Surrogate-model predictions

According to ML-r2SCAN+rVV10, P3112 V6C5(0001) on P63/mmc V2AlC(0001) has a work of separation of 7.1 J/m². According to ML-r2SCAN+rVV10, the Pm(0001)/MoP2(021) interface has a work of separation of 2.9 J/m².